# Values estimated by a neural network for possibly hypothetical materials (not simulated directly)

ML-r²SCAN gives CuAu4ZnZr2 [R-3m] an average imaginary part of the interband relative permittivity (800–2500 nm) of 35.4.
ML-r²SCAN gives CaCuZnSn2 [I-4m2] an average imaginary part of the interband relative permittivity (800–2500 nm) of 15.0.
ML-r²SCAN predicts that CaZnIn6 [P4/mmm] has an average imaginary part of the interband relative permittivity (800–2500 nm) of 59.1.
ML-r²SCAN gives Mg2ZnSi [P4/mmm] an average imaginary part of the interband relative permittivity (800–2500 nm) of 18.4.
ML-r²SCAN predicts that SrIrInGe [P4/nmm] has an average imaginary part of the interband relative permittivity (800–2500 nm) of 21.2.
ML-r²SCAN gives BaSc2Pd3 [Cmmm] an average imaginary part of the interband relative permittivity (800–2500 nm) of 26.4.
ML-r²SCAN predicts that La2Pt3Al6 [P-62m] has an average imaginary part of the interband relative permittivity (800–2500 nm) of 46.9.
ML-r²SCAN predicts that Au2Ga2Bi [P6_3/mmc] has an average imaginary part of the interband relative permittivity (800–2500 nm) of 56.0.
ML-r²SCAN gives Sc2NiPd4Ga3 [P-4m2] an average imaginary part of the interband relative permittivity (800–2500 nm) of 41.5.
ML-r²SCAN gives Ni3CoZn3 [Imm2] an average imaginary part of the interband relative permittivity (800–2500 nm) of 41.2.
ML-r²SCAN+rVV10 predicts that Ba6Pt2Ag [P-31m] has an average imaginary part of the interband relative permittivity (800–2500 nm) of 21.0.
ML-r²SCAN predicts that Pt4Cu2In2B [I4/mmm] has an average imaginary part of the interband relative permittivity (800–2500 nm) of 26.0.
ML-r²SCAN gives AcMgPd10 [Pmmm] an average imaginary part of the interband relative permittivity (800–2500 nm) of 40.1.
ML-r²SCAN predicts that Sc4Pt3Te [R-3m] has an average imaginary part of the interband relative permittivity (800–2500 nm) of 33.3.
ML-r²SCAN predicts that HfZrAu2Zn2 [P-6m2] has an average imaginary part of the interband relative permittivity (800–2500 nm) of 27.1.
ML-r²SCAN predicts that Pd2HfAl [P6_3/mmc] has an average imaginary part of the interband relative permittivity (800–2500 nm) of 20.4.
ML-r²SCAN predicts that Hf6IrBi2 [P31m] has an average imaginary part of the interband relative permittivity (800–2500 nm) of 30.9.
ML-r²SCAN predicts that Mn3Rh3Pd2 [Pmmm] has an average imaginary part of the interband relative permittivity (800–2500 nm) of 54.1.
ML-r²SCAN predicts that Y4MgPd [F-43m] has an average imaginary part of the interband relative permittivity (800–2500 nm) of 37.3.
ML-r²SCAN+U predicts that NiRh2O6 [P-31m] has an average imaginary part of the interband relative permittivity (800–2500 nm) of 15.6.
ML-r²SCAN gives TaCoNiIr [Pmmm] an average imaginary part of the interband relative permittivity (800–2500 nm) of 31.0.
ML-r²SCAN gives Pt3Ga2Sn2 [Immm] an average imaginary part of the interband relative permittivity (800–2500 nm) of 32.6.
ML-r²SCAN gives Co2TaHf [Fm-3m] an average imaginary part of the interband relative permittivity (800–2500 nm) of 19.7.
ML-r²SCAN predicts that MgIn4 [I4/m] has an average imaginary part of the interband relative permittivity (800–2500 nm) of 81.4.